{"compound": "P63/mmc BN(0001) on P31c Si3N4(10-10)", "method": "ML-r²SCAN+rVV10 with HSE06 band edges", "band offset VBM(BN) − VBM(Si3N4) [eV]": -0.53}
{"compound": "F-43m YNiBi(110) on I4/mmm Bi2O2Se(103)", "method": "ML-r²SCAN+rVV10 with HSE06 band edges", "band offset VBM(YNiBi) − VBM(Bi2O2Se) [eV]": 1.48}
{"compound": "AlInN2(100) [wurtzite (11-20)]/NdOBr(001) stack, fit 2", "method": "ML-r²SCAN+rVV10 with HSE06 band edges", "remark": "4f levels left out", "band offset VBM(AlInN2) − VBM(NdOBr) [eV]": 2.23}
{"compound": "P212121 Ag2GeO3(001) on I-42d CuInS2(103)", "method": "ML-r²SCAN+rVV10 with HSE06 band edges", "band offset VBM(Ag2GeO3) − VBM(CuInS2) [eV]": -0.48}